# Surrogate-model predictions for possibly hypothetical materials (not calculations)

When CH₈N₄O₄S (space group #2) is calculated with ML-r²SCAN+SOC, the valence-band spin splitting Δv is 0.00 meV.
When CaF₅Ir (space group #15) is calculated with ML-r²SCAN+SOC, the valence-band spin splitting Δv is 0.00 meV.
We ran ML-r²SCAN+SOC on C₁₀H₆TaN₄O₄ (space group #141) and found that its valence-band spin splitting Δv is 0.00 meV.
When BaHgO₃Sr (space group #63) is calculated with ML-r²SCAN+SOC, the valence-band spin splitting Δv is 0.00 meV.
When Rb2YV5O15 (space group P-1) is calculated with ML-r²SCAN+SOC, the valence-band spin splitting Δv is 0.00 meV.
We ran ML-r²SCAN+SOC on B₂MgO₆Pb (space group #148) and found that its valence-band spin splitting Δv is 0.00 meV.
When PSb₂Se₂ (space group #12) is calculated with ML-r²SCAN+SOC, the valence-band spin splitting Δv is 0.00 meV.
When Ag₂Cl₂ISn (space group #36) is calculated with ML-r²SCAN+SOC, the valence-band spin splitting Δv is 17.72 meV.
When CsO₈SbW₂ (space group #147) is calculated with ML-r²SCAN+SOC, the valence-band spin splitting Δv is 0.00 meV.
When Bi₂O₂₁S₆ (space group #2) is calculated with ML-r²SCAN+SOC, the valence-band spin splitting Δv is 0.00 meV.
When Rb₂SSe₃Y₂ (space group #156) is calculated with ML-r²SCAN+SOC, the valence-band spin splitting Δv is 0.02 meV.
When Ca₂Cs₂PSb (space group #99) is calculated with ML-r²SCAN+SOC, the valence-band spin splitting Δv is 0.07 meV.
We ran ML-r²SCAN+SOC on C₄H₁₀Se₂SGe (space group #62) and found that its valence-band spin splitting Δv is 0.00 meV.
When KAg3S2 (space group Cmmm) is calculated with ML-r²SCAN+SOC, the valence-band spin splitting Δv is 0.00 meV.
When Ca₂S₆Sn₃Sr (space group #12) is calculated with ML-r²SCAN+SOC, the valence-band spin splitting Δv is 0.00 meV.
We ran ML-r²SCAN+SOC on RaSb₂Th (space group #194) and found that its valence-band spin splitting Δv is 0.00 meV.
When C₁₀H₁₀HgI₂O₄ (space group #36) is calculated with ML-r²SCAN+SOC, the valence-band spin splitting Δv is 11.08 meV.
When K₂Re₃Se₆ (space group #15) is calculated with ML-r²SCAN+SOC, the valence-band spin splitting Δv is 0.00 meV.
We ran ML-r²SCAN+SOC on Cl₄Cs₄N₂O₆Zn (space group #62) and found that its valence-band spin splitting Δv is 0.00 meV.
We ran ML-r²SCAN+SOC on CuInS₅V₃ (space group #1) and found that its valence-band spin splitting Δv is 2.52 meV.
We ran ML-r²SCAN+SOC on GeHgK₂S₄ (space group #121) and found that its valence-band spin splitting Δv is 0.03 meV.
When Cs2ZnTiO4 (space group P21) is calculated with ML-r²SCAN+SOC, the valence-band spin splitting Δv is 3.42 meV.
When Li₂O₁₃Si₅Ti (space group #225) is calculated with ML-r²SCAN+SOC, the valence-band spin splitting Δv is 0.00 meV.
We ran ML-r²SCAN+SOC on Ag₉F₂₁Si₂Sn (space group #1) and found that its valence-band spin splitting Δv is 17.22 meV.